These calculated values have been blurred a little, so none is exact

formula  symmetry  system  theory  remark  result
α-Al2O3  -  Ge on Al's site next to a vacancy of Al  approximate HSE06  Ge_Al–v_Al can rearrange into a lower defect  transition level for +1/0 relative to the VBM 1.78 eV
monoclinic Ga2O3  -  Li at a Ga site paired with Zn in place of one Ga atom  approximate HSE06  -  thermodynamic charge transition level (0/-1) from the valence band 1.43 eV
2H-WS2  P63/mmc  W monovacancy as a nearest neighbour of interstitial H  approximate HSE06  v_W–H_i(-3) may not be converged; at or just beyond a band edge in HSE06  -2/-3 charge-state transition energy above the VBM 1.21 eV
B1 MgO  -  Ga on the Mg sublattice and F at a site normally held by O side by side  approximate HSE06  -  +2/0 level relative to the VBM 4.95 eV
rutile SnO2  -  zinc on the tin site beside zinc substituting for tin  approximate HSE06  the host may rearrange around Zn_Sn–Zn_Sn(-1); the host may rearrange around Zn_Sn–Zn_Sn(-2)  E(-1/-2) − E_VBM 1.11 eV
bulk 2H-WSe2  -  Mo on W's site next to a vacancy of W  approximate HSE06  at or just beyond a band edge in HSE06  +1/0 thermodynamic level (from VBM) -0.6 eV
4H-SiC  P63mc  titanium at a silicon site next to an extra, interstitial oxygen atom  approximate HSE06  -  E(+1/0) − E_VBM 0.63 eV
wurtzite ZnO  -  missing Zn atom beside a Na atom occupying a Zn site  approximate HSE06  the host may rearrange around Na_Zn–v_Zn(0)  ε(0/-2) above the valence band maximum 0.63 eV
α-quartz SiO2  -  P in place of one Si atom next to the Si vacancy  approximate HSE06  P_Si–v_Si(-1) has rearranged away from the named sites; the host may rearrange around P_Si–v_Si(-1)  transition level above valence band (0/-1) 3.04 eV
hexagonal La2O3  -  Ge_La substitution paired with Y at a La site  approximate HSE06  Ge_La–Y_La(-1) has rearranged away from the named sites; the host may rearrange around Ge_La–Y_La(-1)  +1/-1 thermodynamic level (from VBM) 3.6 eV
2H-MoS2  P63/mmc  W on Mo's site next to interstitial H  approximate HSE06  -  0/-1 level, VBM-referenced 1.15 eV
monoclinic HfO2  P21/c  substitutional W on the Hf sublattice  approximate HSE06  some electrons of W_Hf(-3) may be the host's own  transition level above valence band (-1/-3) 5.7 eV
Hf0.5Zr0.5O2 in hafnia's polar orthorhombic form, with Hf and Zr in alternate (001) planes  -  C on the O sublattice as a nearest neighbour of F occupying one O site  approximate HSE06  -  +1/-1 thermodynamic level (from VBM) 2.63 eV
wurtzite GaN  -  Be on the Ga site paired with the Ga vacancy  approximate HSE06  Be_Ga–v_Ga can rearrange into a lower defect  thermodynamic charge transition level (-2/-3) from the valence band 2.32 eV
baddeleyite (ZrO2)  -  nearest-neighbour configuration of a single Si atom replacing Zr and substitutional Ti on the Zr site  approximate HSE06  the host may rearrange around Si_Zr–Ti_Zr(+2)  location of ε(+2/+1) above the valence band edge 0.11 eV
cubic Sc2O3  Ia-3  O vacancy paired with interstitial H  approximate HSE06  at or just beyond a band edge in HSE06  ε(-1/-2) − E_V 5.85 eV
wurtzite BeO  P63mc  H interstitial  approximate HSE06  -  transition level above valence band (+1/-1) 5.33 eV
zinc-blende GaAs  -  complex of a Si atom occupying a Ga site and substitutional Te on the As sublattice  approximate HSE06  -  ε(+2/0) − E_V 1.41 eV
silicon  -  Zn on Si's site next to interstitial Cu  approximate HSE06  -  (+1/0) level measured from the valence band maximum 0.5 eV